Estimates from a network trained on simulations (not first-principles results).

Compound & Space group & Method & Lowest plasmon energy [eV] \\
\hline
LaY$_7$HfCoBi$_6$ & Pmmn, no. 59 & ML-r2SCAN+rVV10 & 14.1 \\
Zr$_3$Pd$_2$Cu$_9$ & Immm, no. 71 & ML-DFT (r2SCAN) & 12.7 \\
YPdGa$_3$ & Cmcm, no. 63 & ML-DFT (r2SCAN) & 14.1 \\
CaHfMg14Ge21Ir30 & No. 3 & ML-DFT (r2SCAN) & 19.8 \\
Y$_2$Ag$_5$In & I4mm, no. 107 & ML-DFT (r2SCAN) & 10.6 \\
NbMo$_4$Ir$_5$ & C2/m, no. 12 & ML-DFT (r2SCAN) & 12.8 \\
Ba$_3$La$_3$SnTe$_8$ & R$\bar{3}$m, no. 166 & ML-r2SCAN+rVV10 & 2.9 \\
Zr$_3$Mg$_2$Zn & P4/mmm, no. 123 & ML-DFT (r2SCAN) & 14.4 \\
ScAuAl11 & C2/m & ML-DFT (r2SCAN) & 15.5 \\
YNb$_5$Ru$_6$ & Immm, no. 71 & ML-DFT (r2SCAN) & 11.7 \\
Ba2Pt2In3 & Cmcm & ML-DFT (r2SCAN) & 10.6 \\
Cr$_9$Sn$_4$Mo$_3$Se$_{12}$ & P6$_3$/m, no. 176 & ML-DFT (r2SCAN) & 19.3 \\